Neural-network predictions for materials that may not exist (not calculations):

LaReCl5O2 (space group Pm), Cl interstitial (Cl_i), growth conditions most conducive to defect formation by ML-r2SCAN+rVV10 with HSE06 band edges (remark: further charges may be stable) => formation energy with Fermi level in mid gap 1.16 eV
ordered Mg0.4Cd0.6Se (space group I-4m2), Fe-on-Mg substitution (FeMg), growth conditions most conducive to defect formation by ML-r2SCAN+rVV10 with HSE06 band edges (remark: further charges may be stable) => formation energy with Fermi level in mid gap 0.22 eV
Cu2ZnGeSiS3 (space group Cm), Al-on-Zn substitution (AlZn), growth conditions most conducive to defect formation by ML-r2SCAN with HSE06 band edges (remark: further charges may be stable) => formation energy with Fermi level in mid gap 1.00 eV
silicon disulfide (SiS2) (space group I-42d), P-on-S substitution (PS), growth conditions most conducive to defect formation by ML-r2SCAN with HSE06 band edges (remark: further charges may be stable) => formation energy with Fermi level in mid gap 1.18 eV
yttrium niobate (YNbO4) (space group I4_1/a), Ti-on-Nb substitution (TiNb), growth conditions most conducive to defect formation by ML-r2SCAN with HSE06 band edges (remark: further charges may be stable) => formation energy with Fermi level in mid gap -0.48 eV
BaGe2S2 (space group I4_1/amd), Ge interstitial (Ge_i), growth conditions most conducive to defect formation by ML-r2SCAN+rVV10 with HSE06 band edges (remark: further charges may be stable) => formation energy with Fermi level in mid gap 1.65 eV
LaNb7O12 (space group P21/c), La vacancy, in the growth that favours it most by ML-r2SCAN with HSE06 band edges (remark: further charges may be stable) => formation energy with Fermi level in mid gap 1.30 eV
tungsten telluride (WTe2) (space group R3m), Te monovacancy (VTe), growth conditions most conducive to defect formation by ML-r2SCAN+rVV10 with HSE06 band edges (remark: further charges may be stable) => formation energy with Fermi level in mid gap 2.84 eV
Sc4In2O9 (space group P-3c1), Mg on In's site, in the growth that favours it most by ML-r2SCAN with HSE06 band edges (remark: further charges may be stable) => formation energy with Fermi level in mid gap -0.06 eV
zinc orthostannate (Zn2SnO4) (space group P4_122), Cl-on-O substitution (ClO), growth conditions most conducive to defect formation by ML-r2SCAN with HSE06 band edges (remark: further charges may be stable) => formation energy with Fermi level in mid gap 0.13 eV
Mg4CdSe5 (space group R3m), Ag on Cd's site by an ML model of the study of a defect (r2SCAN+rVV10, against HSE06's band edges, with one trapped carrier's self-interaction removed) (remark: further charges may be stable) => defect's formation energy in mid-gap, under the growth that favours it 0.43 eV
TlScW2O8 (space group P2/c), Sc monovacancy (VSc) by an ML model of the study of a defect (r2SCAN+rVV10, against HSE06's band edges) (remark: further charges may be stable) => defect's formation energy in mid-gap, under the growth that favours it 2.07 eV
ordered In0.75Ga0.25Sb (space group P-43m), Si interstitial (Si_i) by an ML model of the study of a defect (r2SCAN+rVV10, against HSE06's band edges) (remark: further charges may be stable) => defect's formation energy in mid-gap, under the growth that favours it 2.44 eV
TiSnO4 (space group Cmmm), interstitial H by an ML model of the study of a defect (r2SCAN, against HSE06's band edges, with one trapped carrier's self-interaction removed) (remark: further charges may be stable) => defect's formation energy in mid-gap, under the growth that favours it -0.36 eV
DyCuW2O8 (space group P2/c), Nb on W's site by an ML model of the study of a defect (r2SCAN, against HSE06's band edges, with one trapped carrier's self-interaction removed) (remark: further charges may be stable) => defect's formation energy in mid-gap, under the growth that favours it 0.07 eV
KAlSeS (space group I2_12_12_1), antisite Se on the S sublattice (SeS), growth conditions most conducive to defect formation by ML-r2SCAN with HSE06 band edges (remark: further charges may be stable) => formation energy with Fermi level in mid gap -0.04 eV
lanthanum tantalate (LaTaO4) (space group I4_1/a), N-on-O substitution (NO), growth conditions most conducive to defect formation by ML-r2SCAN with HSE06 band edges (remark: further charges may be stable) => formation energy with Fermi level in mid gap 1.43 eV
beta-calcium tetraborate, Br-on-O substitution (BrO), growth conditions most conducive to defect formation by ML-r2SCAN with HSE06 band edges (remark: further charges may be stable) => formation energy with Fermi level in mid gap 4.52 eV
ScGa3N4 (space group Cm), C on N's site, in the growth that favours it most by ML-r2SCAN with HSE06 band edges (remark: further charges may be stable) => formation energy with Fermi level in mid gap 1.81 eV
Sr2ZnS3 (space group Pnma), Al-on-Zn substitution (AlZn), growth conditions most conducive to defect formation by ML-r2SCAN with HSE06 band edges (remark: further charges may be stable) => formation energy with Fermi level in mid gap -0.36 eV
Cd2Sn2AsP3 (space group C2), interstitial H by an ML model of the study of a defect (r2SCAN, against HSE06's band edges) (remark: further charges may be stable) => defect's formation energy in mid-gap, under the growth that favours it 1.07 eV
Li4Ca2Si2S3 (space group R-3m), Ag interstitial (Ag_i), growth conditions most conducive to defect formation by ML-r2SCAN+rVV10 with HSE06 band edges (remark: further charges may be stable) => formation energy with Fermi level in mid gap 1.78 eV
Co2Ge3S3 (space group R-3), F-on-S substitution (FS), growth conditions most conducive to defect formation by ML-r2SCAN with HSE06 band edges (remark: further charges may be stable) => formation energy with Fermi level in mid gap 1.83 eV
ordered ZnSnSb0.5P1.5 (space group C2), Li interstitial (Li_i) by an ML model of the study of a defect (r2SCAN+rVV10, against HSE06's band edges) (remark: further charges may be stable) => defect's formation energy in mid-gap, under the growth that favours it 0.74 eV